Estimated by a model fitted to DFT

{"formula": "P-6m2 ZrTe(10-10) on I4/m Nb5Te4(110)", "xc": "ML-estimated r²SCAN+rVV10", "work of separation [J/m²]": 0.46}
{"formula": "spinel ZnCr₂O₄ (110)/tetragonal AlGaAs₂ (112) [zincblende (110)]", "xc": "ML-estimated r²SCAN+rVV10", "work of separation [J/m²]": 1.62}
{"formula": "hexagonal Ru₂B₃ (10-12)/tetragonal TaO₂ (110)", "xc": "ML-estimated r²SCAN+rVV10", "work of separation [J/m²]": 2.46}
{"formula": "R-3m Y2C(0001) on Pm-3m YPt3(111)", "xc": "ML-estimated r²SCAN+rVV10", "work of separation [J/m²]": 3.28}
{"formula": "tetragonal Cr₅B₃ (001)/rhombohedral NdAlO₃ (01-12)", "xc": "ML-estimated r²SCAN+rVV10", "remark": "this method failed a lab check: work of separation", "work of separation [J/m²]": 2.48}
{"formula": "Pm-3m CsPbF3(110) on I-42d ZnCN2(110)", "xc": "ML-estimated r²SCAN+rVV10", "work of separation [J/m²]": 0.56}
{"formula": "P-62m Yb3Si5(10-11) on I4/mmm TaNi2(001)", "xc": "ML-estimated r²SCAN+rVV10", "work of separation [J/m²]": 3.29}
{"formula": "monoclinic CuAl (001)/trigonal Sb₂Te (0001)", "xc": "ML-estimated r²SCAN+rVV10", "work of separation [J/m²]": 1.13}
{"formula": "orthorhombic Rb₂S₃ (110)/monoclinic PbTi₃O₇ (001)", "xc": "ML-estimated r²SCAN+rVV10", "work of separation [J/m²]": 0.71}
{"formula": "Pm-3m TbHg(100) on Im-3m Ra(110)", "xc": "ML-estimated r²SCAN+rVV10", "work of separation [J/m²]": 1.26}
{"formula": "β-WP₂ (021)/orthorhombic ZnSb (100)", "xc": "ML-estimated r²SCAN+rVV10", "remark": "this method failed a lab check: work of separation", "work of separation [J/m²]": 0.92}
{"formula": "TaN (10-10) [P-6m2]/cubic LaSb (100)", "xc": "ML-estimated r²SCAN+rVV10", "work of separation [J/m²]": 1.22}
{"formula": "Fm-3m SrCl2(110) on R-3m Sr2NBr(10-14)", "xc": "ML-estimated r²SCAN+rVV10", "work of separation [J/m²]": 0.5}
{"formula": "tetragonal Hf₂Ge (211)/AlB2-type YSi₂ (10-11)", "xc": "ML-estimated r²SCAN+rVV10", "work of separation [J/m²]": 2.64}
{"formula": "Fm-3m Al(100) on Fm-3m TbAs(100)", "xc": "ML-estimated r²SCAN+rVV10", "work of separation [J/m²]": 1.37}
{"formula": "tetragonal SrGa₄ (101)/cubic Cs₂TeCl₆ (110)", "xc": "ML-estimated r²SCAN+rVV10", "remark": "this method failed a lab check: work of separation", "work of separation [J/m²]": 1.21}
{"formula": "loellingite FeAs₂ (001)/orthorhombic InVO₄ (011)", "xc": "ML-estimated r²SCAN+rVV10", "work of separation [J/m²]": 1.44}
{"formula": "C40 NbGe₂ (0001)/hexagonal perovskite Ba₅Nb₄O₁₅ (0001)", "xc": "ML-estimated r²SCAN+rVV10", "remark": "this method failed a lab check: work of separation", "work of separation [J/m²]": 0.82}
{"formula": "Pnma TiB(101) on Pmn21 AgCu2PS4(010)", "xc": "ML-estimated r²SCAN+rVV10", "remark": "this method failed a lab check: work of separation", "work of separation [J/m²]": 3.31}
{"formula": "MAX-phase Zr₂InN (0001)/trigonal GeO₂ (10-10)", "xc": "ML-estimated r²SCAN+rVV10", "remark": "this method failed a lab check: work of separation", "work of separation [J/m²]": 4.27}
{"formula": "R-3m PdCoO2(01-12) on Pm-3m SrZrO3(100)", "xc": "ML-estimated r²SCAN+rVV10", "remark": "this method failed a lab check: work of separation", "work of separation [J/m²]": 1.75}
{"formula": "tetragonal FePt (101)/rhombohedral Sr₂NI (0001)", "xc": "ML-estimated r²SCAN+rVV10", "remark": "this method failed a lab check: work of separation", "work of separation [J/m²]": 0.32}
{"formula": "rhombohedral SmSI (0001)/rhombohedral Ge₄As₂Te₇ (0001)", "xc": "ML-estimated r²SCAN+rVV10", "work of separation [J/m²]": 0.19}
{"formula": "tetragonal MoO₂ (001)/orthorhombic NiGe (001)", "xc": "ML-estimated r²SCAN+rVV10", "work of separation [J/m²]": 1.48}